crystal; space group; theory; remark; highest Γ-point phonon frequency [cm⁻¹]
Cr7NiO12; R3c; ML-r²SCAN+U; without LO-TO splitting; 690
AlCuHfV; P-62c; ML-DFT (r2SCAN); without LO-TO splitting; 339
K2O7Te3; P-1; ML-r²SCANh; without LO-TO splitting; 813
CoCsS3Tm; Cmcm; ML-r²SCAN+rVV10; without LO-TO splitting; 344
BiMgO(PO4); P21/c; ML-DFT (r2SCAN); without LO-TO splitting; 1099
Ba3PtSb2; Pnma; ML-DFT (r2SCAN); without LO-TO splitting; 151
Co12Ge6Lu10Ti12Y3; Pmmn; ML-DFT (r2SCAN); without LO-TO splitting; 325
LiNa2Sb; P63/mmc; ML-r²SCAN+rVV10; without LO-TO splitting; 337
ZnHgSe2; Pmn21; ML-DFT (r2SCAN); without LO-TO splitting; 215
AlBa2S5Sc; Cmc21; ML-r²SCAN+rVV10; without LO-TO splitting; 501
Ag2F6Sn; R-3; ML-r²SCAN+rVV10; without LO-TO splitting; 565
beta-LiO2Rh; -; ML-DFT (r2SCAN); without LO-TO splitting; 569